Machine-learning estimates, not calculations

[estimated r2SCAN] bulk hexagonal BN, Pt_int^+2: hopping barrier for long-range diffusion = 0.59 eV
[surrogate r2SCAN] Y3Al5O12 (Ia-3d), migration of interstitial Co, garnet, charge +1: migration barrier = 0.64 eV
[ML-estimated HSE06] HfSiO4 (I41/amd), substitutional P on the O sublattice diffusing with a O vacancy, q = +1, zircon-type: migration energy = 2.46 eV
[estimated HSE06] ZnSe (F-43m), C in interstitial configuration with charge 0, zinc-blende: migration barrier = 1.16 eV
[estimated r2SCAN] HfZrO4 (Pc), interstitial Ca diffusion, ordered ferroelectric, charge +2: activation energy for migration = 2.1 eV
[surrogate r2SCAN] GeO2 (P3121), 0 state of C(O) diffusing via V(O), α-quartz: migration energy = 3.06 eV
[ML-predicted HSE06] GaSb, vacancy-mediated Cd_Ga (V_Ga partner) with charge -2, zinc-blende: activation energy for migration = 1.91 eV
[ML-r2SCAN meta-GGA] metallic silver, vanadium–vacancy pair moving on the Ag sublattice: migration barrier = 0.56 eV